Estimates, from a fitted model

Columns: ML-estimated highest phonon frequency [cm-1]; ML-estimated heat conductivity [W/mK]; ML-estimated fusion temperature [K]; ML-estimated bulk modulus [GPa]
intermetallic TiZrInPd, 228, 12.1, 1561, 119
Sc$_2$Mn$_2$Se$_5$O, 380, 1.84, 1428, 60
cesium praseodymium sodium chloride Cs$_2$PrNaCl$_6$, 262, 0.66, 1055, 20.3
Nb$_3$In$_{14}$Te$_6$Pd$_6$Au$_3$, 224, 6.7, 1007, 75
potassium cobalt bismuth oxide K$_2$Co$_2$Bi$_2$O$_7$, 664, 2.15, 1237, 53
CaSi2PtO6, 1041, 4.75, 1597, 114
sodium thallium fluoride Na$_3$TlF$_6$, 488, 2.08, 985, 40.6
rubidium copper trifluoride, 485, 2.03, 1055, 48.5
LiFeSb [P4/nmm], 306, 4.30, 1152, 48.3
AgSN, 1310, 0.98, 564, 25.7
trifluoramine, 1528, 2.02, 76.7, 3.77
NiH$_4$C$_6$I$_2$P$_2$, 3355, 2.78, 628, 13.6
potassium palladium rhodium oxide KPd$_2$Rh$_3$O$_8$ [Fd-3m], 649, 4.46, 1508, 183
CaMnAs2O7, 941, 2.84, 1294, 76
FeTe$_3$P, 444, 2.82, 898, 30.4
Ca$_2$AgBBi$_2$O$_7$, 1101, 1.01, 1320, 73
NiAsS$_3$, 435, 3.60, 932, 34.1
Ga$_5$C$_3$N, 891, 7.6, 1355, 143
RbBr0.97Cl0.03O3, 809, 0.98, 634, 18.2
GdIN, 709, 2.84, 1455, 35.6
tantalum sodium sulfide TaNa$_7$S$_6$, 394, 1.15, 1131, 26.9
magnesium iridium rhodium oxide MgIr$_{0.42}$Rh$_{0.58}$O$_3$, 699, 5.4, 1588, 172
Co2O8P2Si, 1206, 3.12, 1354, 90
sodium samarium oxide NaSmO$_2$, 458, 4.15, 2156, 86